{"compound": "MgRuIrGa", "space_group": "F-43m", "method": "ML-r2SCAN", "longitudinal sound velocity [km/s]": 5.26}
{"compound": "Sr4N2F5", "space_group": "Immm, #71", "method": "ML-r2SCAN", "longitudinal sound velocity [km/s]": 4.95}